Cu3SeS2 (Imm2) | ML-r²SCAN | shear modulus 16.1 GPa
Sr3NiPd2Pt3 (P-3m1) | ML-r²SCAN+rVV10 | shear modulus 38.0 GPa
Li3Pd4Sb (Im-3m) | ML-r²SCAN+rVV10 | shear modulus 30.5 GPa
AgBiIn4S8 (R3m) | ML-r²SCAN | shear modulus 18.3 GPa
V2CdPbO7 (C2/m) | ML-r²SCAN | shear modulus 25.1 GPa
HfTa2Pd9 (I4/mmm) | ML-r²SCAN | shear modulus 89 GPa
strontium pyrotantalate (P-1) | ML-r²SCAN | shear modulus 32.2 GPa
CoZr2Si2 (P4/mbm) | ML-r²SCAN | shear modulus 106 GPa
Mn2GeO6 (Cmmm) | ML-r²SCAN | shear modulus 138 GPa
HoCu4Zn8 (I4/mmm) | ML-r²SCAN | shear modulus 48.9 GPa
YIn11Mo12O48 (Cmmm) | ML-r²SCAN+U | shear modulus 88 GPa
FrSc3Zr2N6 (P-3m1) | ML-r²SCAN | shear modulus 101 GPa
Ho(TeO3)Br (Pnma) | ML-r²SCAN | shear modulus 20.1 GPa
Ir4Pt4BeSi3 (P-43m) | ML-r²SCAN | shear modulus 85 GPa
dizirconium silicide (Cmcm) | ML-r²SCAN | shear modulus 71 GPa
Cs3InSb2 (Immm) | ML-r²SCAN+rVV10 | shear modulus 5.2 GPa
Sr3Ti3In4FeCuO14 (Cmmm) | ML-r²SCAN+U | shear modulus 62 GPa
YScTaSe3S (R3m) | ML-r²SCAN | shear modulus 32.8 GPa
Sr2GaO4Br (Pbcm) | ML-r²SCAN+U | shear modulus 30.7 GPa
Ti6RhSn2 (P-62m) | ML-r²SCAN | shear modulus 55 GPa
LiSrIn4 (Immm) | ML-r²SCAN+rVV10 | shear modulus 24.9 GPa
C15H11I2MnN3 (C2/c) | ML-r²SCAN+rVV10 | shear modulus 5.4 GPa
Ge3Te2 (I4/mmm) | ML-r²SCAN | shear modulus 28.6 GPa
TiSn3Pt2Rh2 (P1) | ML-r²SCAN | shear modulus 55 GPa